Surrogate-model predictions for possibly hypothetical materials (not first-principles results):

Pnma SrCaSi(001) on P63/mmc MoS2(0001), fit 2 | ML-r2SCAN+rVV10 with HSE06 band edges | E<sub>v</sub>(SrCaSi) - E<sub>v</sub>(MoS<sub>2</sub>): 0.95 eV
tetragonal CdAs<sub>2</sub>(110) on top of orthorhombic YCrO<sub>3</sub>(110) | ML-r2SCAN+rVV10 with HSE06 band edges | E<sub>v</sub>(CdAs<sub>2</sub>) - E<sub>v</sub>(YCrO<sub>3</sub>): 1.85 eV
cubic AgI(110) on top of tetragonal MgSiAs<sub>2</sub>(100) | ML-r2SCAN+rVV10 with HSE06 band edges | E<sub>v</sub>(AgI) - E<sub>v</sub>(MgSiAs<sub>2</sub>): -0.57 eV
Pmn21 Te2SO7(110) on Fm-3m SnTe(100), fit 2 | ML-r2SCAN+rVV10 with HSE06 band edges | E<sub>v</sub>(Te<sub>2</sub>SO<sub>7</sub>) - E<sub>v</sub>(SnTe): -3.64 eV
cubic BN(110) on top of monoclinic GdTaO<sub>4</sub>(001) | ML-r2SCAN+rVV10 with HSE06 band edges (remark: 4f levels left out) | E<sub>v</sub>(BN) - E<sub>v</sub>(GdTaO<sub>4</sub>): 1.61 eV
cubic SrO(100) on top of cubic Ca<sub>4</sub>Al<sub>6</sub>O<sub>13</sub>(100) | ML-r2SCAN+rVV10 with HSE06 band edges | E<sub>v</sub>(SrO) - E<sub>v</sub>(Ca<sub>4</sub>Al<sub>6</sub>O<sub>13</sub>): 1.44 eV
rhombohedral Al<sub>4</sub>C<sub>3</sub>(0001) on top of tetragonal TbAsO<sub>4</sub>(100) | ML-r2SCAN+rVV10 with HSE06 band edges (remark: 4f levels left out) | E<sub>v</sub>(Al<sub>4</sub>C<sub>3</sub>) - E<sub>v</sub>(TbAsO<sub>4</sub>): 4.32 eV
rhombohedral CrCl<sub>3</sub>(0001) on top of tetragonal InGaSb<sub>2</sub>(100) [zincblende (110)] | ML-r2SCAN+rVV10 with HSE06 band edges | E<sub>v</sub>(CrCl<sub>3</sub>) - E<sub>v</sub>(InGaSb<sub>2</sub>): -3.49 eV
tetragonal Ca<sub>4</sub>As<sub>2</sub>O(001) on top of SiC(110) [F-43m] | ML-r2SCAN+rVV10 with HSE06 band edges | E<sub>v</sub>(Ca<sub>4</sub>As<sub>2</sub>O) - E<sub>v</sub>(SiC): 0.68 eV
tetragonal CuInS<sub>2</sub>(110) on top of orthorhombic BaCeO<sub>3</sub>(001) | ML-r2SCAN+rVV10 with HSE06 band edges | E<sub>v</sub>(CuInS<sub>2</sub>) - E<sub>v</sub>(BaCeO<sub>3</sub>): 1.82 eV
cubic Ag<sub>3</sub>PO<sub>4</sub>(100) on top of tetragonal Cu<sub>2</sub>CdSnTe<sub>4</sub>(101) | ML-r2SCAN+rVV10 with HSE06 band edges | E<sub>v</sub>(Ag<sub>3</sub>PO<sub>4</sub>) - E<sub>v</sub>(Cu<sub>2</sub>CdSnTe<sub>4</sub>): -1.16 eV
cubic AgBr(110) on top of orthorhombic Ag<sub>2</sub>GeS<sub>3</sub>(100) | ML-r2SCAN+rVV10 with HSE06 band edges | E<sub>v</sub>(AgBr) - E<sub>v</sub>(Ag<sub>2</sub>GeS<sub>3</sub>): 0.16 eV
trigonal Ge<sub>2</sub>Sb<sub>2</sub>Te<sub>5</sub>(0001) on top of rhombohedral Bi<sub>2</sub>Te<sub>3</sub>(0001) | ML-r2SCAN+rVV10 with HSE06 band edges | E<sub>v</sub>(Ge<sub>2</sub>Sb<sub>2</sub>Te<sub>5</sub>) - E<sub>v</sub>(Bi<sub>2</sub>Te<sub>3</sub>): 0.66 eV
cubic BeTe(110) on top of monoclinic ZrO<sub>2</sub>(11-1) | ML-r2SCAN+rVV10 with HSE06 band edges | E<sub>v</sub>(BeTe) - E<sub>v</sub>(ZrO<sub>2</sub>): 3.48 eV
cubic BaTe(100) on top of cubic ScN(100) | ML-r2SCAN+rVV10 with HSE06 band edges | E<sub>v</sub>(BaTe) - E<sub>v</sub>(ScN): -0.42 eV
monoclinic In<sub>6</sub>S<sub>7</sub>(101) on top of monoclinic La<sub>2</sub>Si<sub>2</sub>O<sub>7</sub>(011) | ML-r2SCAN+rVV10 with HSE06 band edges | E<sub>v</sub>(In<sub>6</sub>S<sub>7</sub>) - E<sub>v</sub>(La<sub>2</sub>Si<sub>2</sub>O<sub>7</sub>): 2.35 eV
Fm-3m LiI(100) on Fd-3m Si(110) | ML-r2SCAN+rVV10 with HSE06 band edges | E<sub>v</sub>(LiI) - E<sub>v</sub>(Si): -1.86 eV
tetragonal Cu<sub>2</sub>CdSnS<sub>4</sub>(001) on top of tetragonal ZrO<sub>2</sub>(001) | ML-r2SCAN+rVV10 with HSE06 band edges | E<sub>v</sub>(Cu<sub>2</sub>CdSnS<sub>4</sub>) - E<sub>v</sub>(ZrO<sub>2</sub>): 3.75 eV
orthorhombic Li<sub>3</sub>PO<sub>4</sub>(100) on top of rhombohedral RbTbSe<sub>2</sub>(10-14) | ML-r2SCAN+rVV10 with HSE06 band edges (remark: 4f levels left out) | E<sub>v</sub>(Li<sub>3</sub>PO<sub>4</sub>) - E<sub>v</sub>(RbTbSe<sub>2</sub>): -3.11 eV
rhombohedral RbLuO<sub>2</sub>(10-14) on top of hexagonal CdS(11-20) | ML-r2SCAN+rVV10 with HSE06 band edges | E<sub>v</sub>(RbLuO<sub>2</sub>) - E<sub>v</sub>(CdS): 0.17 eV
Fd-3m MgAl2O4(111) on P63mc BeO(10-10) | ML-r2SCAN+rVV10 with HSE06 band edges | E<sub>v</sub>(MgAl<sub>2</sub>O<sub>4</sub>) - E<sub>v</sub>(BeO): 1.22 eV
InSe(0001) [P-6m2] on top of tetragonal Ca<sub>4</sub>P<sub>2</sub>O(001) | ML-r2SCAN+rVV10 with HSE06 band edges | E<sub>v</sub>(InSe) - E<sub>v</sub>(Ca<sub>4</sub>P<sub>2</sub>O): -0.80 eV
P-3m1 CaCd2Sb2(0001) on Pa-3 MgTe2(110) | ML-r2SCAN+rVV10 with HSE06 band edges | E<sub>v</sub>(CaCd<sub>2</sub>Sb<sub>2</sub>) - E<sub>v</sub>(MgTe<sub>2</sub>): 1.06 eV
hexagonal YCuO<sub>2</sub>(11-20) on top of orthorhombic KAuO<sub>2</sub>(010) | ML-r2SCAN+rVV10 with HSE06 band edges | E<sub>v</sub>(YCuO<sub>2</sub>) - E<sub>v</sub>(KAuO<sub>2</sub>): 0.97 eV
orthorhombic Sb<sub>2</sub>Se<sub>3</sub>(100) on top of cubic ZnGa<sub>2</sub>O<sub>4</sub>(110) | ML-r2SCAN+rVV10 with HSE06 band edges | E<sub>v</sub>(Sb<sub>2</sub>Se<sub>3</sub>) - E<sub>v</sub>(ZnGa<sub>2</sub>O<sub>4</sub>): 2.49 eV
P63/mmc Mg3BN3(10-12) on F-43m DyNiSb(110) | ML-r2SCAN+rVV10 with HSE06 band edges (remark: 4f levels left out) | E<sub>v</sub>(Mg<sub>3</sub>BN<sub>3</sub>) - E<sub>v</sub>(DyNiSb): -1.85 eV
orthorhombic PrScO<sub>3</sub>(100) on top of cubic Rb<sub>2</sub>O(110) | ML-r2SCAN+rVV10 with HSE06 band edges (remark: 4f levels left out) | E<sub>v</sub>(PrScO<sub>3</sub>) - E<sub>v</sub>(Rb<sub>2</sub>O): -1.76 eV
cubic TiCoSb(110) on top of hexagonal InGaO<sub>3</sub>(0001) | ML-r2SCAN+rVV10 with HSE06 band edges | E<sub>v</sub>(TiCoSb) - E<sub>v</sub>(InGaO<sub>3</sub>): 2.94 eV
hexagonal BaTiSi<sub>3</sub>O<sub>9</sub>(0001) on top of cubic HfO<sub>2</sub>(111) | ML-r2SCAN+rVV10 with HSE06 band edges | E<sub>v</sub>(BaTiSi<sub>3</sub>O<sub>9</sub>) - E<sub>v</sub>(HfO<sub>2</sub>): 0.03 eV
C2/m Al2O3(100) on Fm-3m MgO(100) | ML-r2SCAN+rVV10 with HSE06 band edges | E<sub>v</sub>(Al<sub>2</sub>O<sub>3</sub>) - E<sub>v</sub>(MgO): -0.35 eV
F-43m BeTe(111)B on I4/mmm RbAgO(110) | ML-r2SCAN+rVV10 with HSE06 band edges | E<sub>v</sub>(BeTe) - E<sub>v</sub>(RbAgO): 1.53 eV
tetragonal CuAlS<sub>2</sub>(110) on top of rhombohedral NiBr<sub>2</sub>(0001) | ML-r2SCAN+rVV10 with HSE06 band edges | E<sub>v</sub>(CuAlS<sub>2</sub>) - E<sub>v</sub>(NiBr<sub>2</sub>): 0.89 eV